All results below come from a machine-learned surrogate that estimates what the named method would give; none is a calculation or measurement. Some random noise has been added.

If ML-r2SCAN is used for the Ru (hcp)/Ge(001) heterointerface hosting an interstitial Hf atom (remark: an idealized interface), the resulting solute segregation energy (energy with the dopant at its preferred interface site less that with it in the semiconductor) is about -2.9 eV.
Based on ML-r2SCAN, the dopant segregation energy for a-Al0.6Nd0.4O1.5 on Si(001) with interstitial Zn at the interface (remark: an idealized interface; a learned potential made the glass) is estimated at -0.20 eV.
For the C_i defect where Pt meets Ge(110) (remark: an idealized interface), the segregation energy (minimum dopant energy over interface sites minus its energy within the semiconductor) at the ML-r2SCAN level of theory is about -2.5 eV.
The table lists the ML-r2SCAN segregation energy per dopant atom for one Cu atom in an interstitial position at the interface that SiGe(001) forms with PdTe (remark: an idealized interface) as about -1.4 eV.
Next is substitutional N sitting between the TaB2 film and the SiGe(110) surface (remark: an idealized interface), where ML-r2SCAN puts the interface segregation energy (lowest-energy interface site minus semiconductor bulk site) at -1.9 eV.
The segregation energy (minimum dopant energy over interface sites minus its energy within the semiconductor) obtained with ML-r2SCAN for K (bcc) on SiGe(110) with substitutional S at the interface (remark: an idealized interface) is -3.5 eV.
With ML-r2SCAN, the best-site segregation energy for W at an interstitial site at the Si(001) face beneath a layer of TiPt3 (remark: an idealized interface) is about -1.82 eV.
Estimated energy of segregation (dopant at the optimal interface site minus dopant in the semiconductor) for an extra H atom between lattice sites at the interface of Si(001) with an overlayer of a-Sn0.6Zn0.4O1.6 (remark: an idealized interface; a learned potential made the glass) (ML-r2SCAN): -1.4 eV.
Result for an interface between CuTe and Si(001) containing substitutional As on the Si site (remark: an idealized interface), ML-r2SCAN level, segregation energy: -0.5 eV.
We report the ML-r2SCAN best-site segregation energy (interface minus semiconductor interior) for N substituting for Si where VN meets Si(111) (remark: an idealized interface) as -1.6 eV.
Going by ML-r2SCAN, the interface segregation energy (lowest-energy interface site minus semiconductor bulk site) for an interstitial Ni atom at the ZrSi2/Ge(110) interface (remark: an idealized interface) should be about -2.8 eV.
The ML-r2SCAN value of the segregation energy (energy change on moving the dopant from inside the semiconductor to its most stable interface site) for an interstitial Cu atom at the boundary between Ge(110) and a film of EuSi2 (ThSi2 type) (remark: an idealized interface) is -2.9 eV.
